# Properties predicted by machine learning for materials that may not exist (not simulated directly)

We ran ML-r2SCAN+rVV10 on monolayer GeSe on TaC(100) and found that its unrelaxed work of separation is 0.9 J/m².
When the neutral O vacancy (VO) in BaLa2Ni3W7O24 (space group Pna21) (μ_O at the O-rich limit) is calculated with ML-r2SCAN+U, the formation energy is 5.1 eV.
When Ag4Ge2Te2SeS3 (space group P21) is calculated with ML-HSE06 with spin-orbit coupling where it matters, averaged at 300 K, over all directions, the mean hole mass in HSE06 is 0.9 mₑ.
We ran ML-r2SCAN+rVV10 on amorphous Si91Al9 oxynitride with 62% N (remark: a learned potential made the glass) and found that its density is 2.9 g/cm³.
We ran ML-DFT-r2SCAN on the neutral La vacancy (VLa) in NaLaRu2In2 (space group Pmn21) (μ_La at the La-rich limit) and found that its formation energy is 3.7 eV.
When amorphous Si77Zr19Zn4 oxide is calculated with ML-r2SCAN with HSE06's shift (remark: a learned potential made the glass; this method failed a lab check), the predicted Tauc gap is 6.0 eV.
We ran ML-DFT-r2SCAN on a (010)-oriented Sc16Pt7Ge8 surface (space group P1) and found that its adsorption energy of F by r2SCAN is -3.0 eV.
When Ba2Be2HfO6 (space group R-3m) is calculated with ML-DFT-HSE06, the predicted band gap is 5.7 eV.
When the (301) surface of ThNi2Si2C (space group I4/mmm) is calculated with ML-DFT-r2SCAN, the surface energy is 1.7 J/m².
We ran ML-r2SCAN with HSE06 band edges on the YPt3/H-terminated diamond (001) interface (remark: this method failed a lab check) and found that its electron barrier is 4.3 eV.
When melt-quenched amorphous FeC (atomic ratio Fe:C = 66:34, 2.694 g/cm3) is calculated with ML-r2SCAN+rVV10 (remark: a learned potential made the glass), the formation energy is 0.5 eV/atom.
When the GaAs/Hg0.375Zn0.625S interface grown on In0.625Ga0.375P(001) is calculated with ML-HSE06 with spin–orbit coupling (remark: this method failed a lab check), the electron barrier from the first layer into the second is -0.4 eV.
We ran ML-r2SCAN+rVV10 with HSE06 band edges on hexagonal GaN (11-20) with a ZrS2 (0001) overlayer and found that its valence offset (film less substrate) is -0.4 eV.
We ran ML-DFT-r2SCAN on Li2H3Ir2F9 (space group R-3) and found that its electronic permittivity is 2.6.
When C6H18N2O6S2Cd (space group C2/c) is calculated with ML-r2SCAN+rVV10, the mean electron effective mass is 1.8 electron masses.
When C4HN7O3 (space group P21/c) is calculated with ML-r2SCAN+rVV10, the predicted band gap is 2.5 eV.